The (010) facet of K6Nb5O18Ta [Pm] (from the bulk band edges) was studied in ML-HSE06 hybrid DFT, where its E_vac − E_VBM equals 7.4 eV.